Machine-learning estimates, not calculations

β-Ga2O3, single Li atom replacing Ga adjacent to substitutional Cl on the O site by estimated HSE06 (remark: shallow levels aren't counted) => transition level above valence band (+2/+1) 0.63 eV
zinc-blende InP, N at a P site paired with substitutional Sn on the In sublattice by ML-predicted HSE06 => binding energy in the neutral charge state 0 eV
4H-SiC (P63mc), Mg at a Si site paired with Si in place of one C atom by ML-predicted HSE06 (remark: shallow levels aren't counted) => +3/+2 transition level relative to the CBM (downward) 2.97 eV
HfZrO4 (Pc), Al_Hf-Be_Hf pair, an ordered alloy by estimated HSE06 (remark: shallow levels aren't counted) => thermodynamic +1/0 level above the valence band 0.82 eV
alpha-quartz SiO2 (P3221), complex of a phosphorus atom occupying a silicon site and a zinc atom occupying a silicon site by ML-HSE06 => fixed-charge binding energy (q = -1) 2.47 eV
zinc-blende GaAs, nearest-neighbor pair of Ca in place of one Ga atom and substitutional Be on the Ga sublattice by ML-estimated HSE06 => binding energy (positive if they attract) (Fermi level at mid-gap) -0.17 eV
monoclinic HfO2 (P21/c), Te substituting for O immediately neighbouring a single Cu interstitial by ML-HSE06 => energy released by the reaction Te_O(+4) + Cu_i(+2) → Te_O–Cu_i(+6) -1.25 eV
ZrO2 (P42/nmc), vacancy-mediated Ga diffusion, tetragonal, on Zr's site, paired with a vacancy of Zr, charge -5 by ML-estimated r2SCAN => hopping barrier for long-range diffusion 2.6 eV
rhombohedral LaAlO3, H_i with charge -1 by ML-predicted HSE06 => migration barrier 1.03 eV
germanium, N at a Ge site next to a Li_i interstitial by ML-estimated HSE06 => binding energy with pair and constituents neutral 1.35 eV
InGaZnO4 (P2/m), B substituting for In in the first coordination shell of substitutional Sc on the Ga site, an ordered alloy by estimated HSE06 => binding energy (positive if they attract) (B_In(0) + Sc_Ga(0) → B_In–Sc_Ga(0)) 0.24 eV
SnO (P4/nmm), Zr_int(+2), tetragonal by ML-predicted HSE06 => migration enthalpy 1.25 eV
beta-Si3N4, missing silicon atom paired with a chromium interstitial by ML-estimated HSE06 (remark: shallow levels aren't counted) => energy of the -1/-2 transition above the valence band top 2.54 eV
bixbyite In2O3, complex of Be on the In site and a Cl atom occupying an O site by ML-predicted HSE06 => neutral complex dissociation energy 2.83 eV
α-GaN, N at an interstitial site adjacent to P substituting for Ga by ML-predicted HSE06 => energy released by the reaction P_Ga(0) + N_i(-1) → P_Ga–N_i(-1) 2.53 eV
wurtzite BeO (P63mc), empty O lattice site adjacent to a single C atom replacing Be by ML-estimated HSE06 (remark: shallow levels aren't counted) => ε(+2/0) above the valence band maximum 5.08 eV